Estimated by a model fitted to DFT

Task: estimate the estimated r²SCAN+rVV10 result for Al3Sc(111) on Ca-terminated calcium titanate (010) (orthorhombic perovskite structure) (remark: this method failed a lab check: a work of adhesion's change between two substrates).
Answer: interfacial work of separation 1.12 J/m²